Machine-learning estimates, not calculations

- α-Ge, zinc replacing a germanium atom beside tellurium on the germanium site: surrogate HSE06 neutral binding energy 2.95 eV
- zircon, ZrSiO4, Nb on Zr's site next to W on Si's site: ML-HSE06 neutral complex dissociation energy 0.5 eV
- wurtzite AlN, one Te atom in place of a host N atom directly beside the Hf_Al substitutional defect: estimated HSE06 complex binding energy for total charge +2 -0.45 eV
- hexagonal La2O3, nearest-neighbor pair of a C_O substitution and Al on the La site: ML-estimated HSE06 stabilization energy of the pair in Al_La(0) + C_O(+2) → Al_La–C_O(+2) 1.56 eV
- bixbyite Y2O3, C occupying one O site and the Se_O substitutional defect on neighbouring sites: ML-HSE06 binding energy of the complex formed via C_O(-1) + Se_O(0) → C_O–Se_O(-1) 0.59 eV
- β-Ga2O3, Al on Ga's site next to interstitial Cl: ML-estimated HSE06 energy lowering upon pairing, Al_Ga(0) + Cl_i(0) → Al_Ga–Cl_i(0) 0.15 eV
- wurtzite GaN [P63mc], single Y atom replacing Ga with one Ge atom in place of a host Ga atom as its nearest neighbour: ML-HSE06 binding energy associated with Ge_Ga(+1) + Y_Ga(0) → Ge_Ga–Y_Ga(+1) 0.06 eV
- monoclinic HfO2 [P21/c], substitutional N on the O sublattice beside a K_Hf substitution: ML-HSE06 binding energy for K_Hf(-1) + N_O(+2) → K_Hf–N_O(+1) 3.37 eV
- bulk 2H-MoS2, Ba on Mo's site next to Nb on Mo's site: ML-HSE06 binding energy (positive if they attract) (Ba_Mo(-2) + Nb_Mo(-1) → Ba_Mo–Nb_Mo(-3)) -0.8 eV
- 4H-SiC [P63mc], nearest-neighbour configuration of S at a site normally held by Si and the P_C substitutional defect: estimated HSE06 fixed-charge binding energy (q = +2) -0.04 eV
- theta-Al2O3, one Zr atom in place of a host Al atom directly beside a single Te atom replacing O: estimated HSE06 energy released by the reaction Te_O(+2) + Zr_Al(+1) → Te_O–Zr_Al(+3) -0.54 eV
- β-Si3N4 [P63/m], Fe on Si's site next to Y on Si's site: ML-predicted HSE06 equilibrium binding energy at mid-gap -0.44 eV
- ZB GaAs, Nb on Ga's site next to interstitial H: ML-predicted HSE06 energy released by the reaction Nb_Ga(+1) + H_i(-1) → Nb_Ga–H_i(0) 0.98 eV
- C [Fd-3m], single Ag atom replacing C as a nearest neighbour of one S atom in place of a host C atom: ML-predicted HSE06 binding energy (positive if they attract) (Fermi level at mid-gap) 5.05 eV
- silicon, substitutional W on the Si site directly beside In occupying one Si site: ML-estimated HSE06 fixed-charge binding energy (q = +1) 1.46 eV
- In0.5Ga0.5As, with In and Ga in alternate (001) planes (the real alloy is mostly random), single Li interstitial adjacent to N at an interstitial site: ML-predicted HSE06 binding energy for Li_i(+1) + N_i(-1) → Li_i–N_i(0) 0.85 eV
- monoclinic ZrO2, substitutional Si on the Zr site next to an interstitial K atom: ML-predicted HSE06 energy gain upon Si_Zr(0) + K_i(+1) → Si_Zr–K_i(+1) 0.78 eV
- rutile SnO2, Ge_Sn-Zn_Sn pair: ML-HSE06 charge-conserving binding energy for Ge_Sn(0) + Zn_Sn(0) → Ge_Sn–Zn_Sn(0) 0.4 eV
- HfSiO4 [I41/amd], Y on the Si sublattice with Nb occupying one Si site as its nearest neighbour: ML-estimated HSE06 binding energy (positive if they attract) (Nb_Si(+1) + Y_Si(-1) → Nb_Si–Y_Si(0)) 0.44 eV
- zinc-blende CdTe, nearest-neighbor pair of zirconium at a cadmium site and a Sn_Cd substitution: ML-HSE06 binding energy when E_F lies at mid-gap -0.1 eV
- wurtzite BeO, complex of substitutional Cu on the Be sublattice and a Cu_i interstitial: ML-predicted HSE06 binding energy (attraction positive) for Cu_Be(-1) + Cu_i(-1) → Cu_Be–Cu_i(-2) 0.6 eV
- Hf0.5Zr0.5O2 in hafnia's polar orthorhombic form, with Hf and Zr in alternate (001) planes, O at an interstitial site with a single S atom replacing O as its nearest neighbour: ML-predicted HSE06 defect-pair binding energy for S_O(+4) + O_i(0) → S_O–O_i(+4) 3 eV
- wurtzite ZnO, Nb on Zn's site next to P on Zn's site: surrogate HSE06 stabilization energy of the pair in Nb_Zn(+2) + P_Zn(+1) → Nb_Zn–P_Zn(+3) -0.54 eV
- alpha-SnO [P4/nmm], complex of substitutional cadmium on the tin sublattice and indium substituting for tin: ML-HSE06 binding energy (positive if they attract) (Fermi level at the valence band's top) 0.19 eV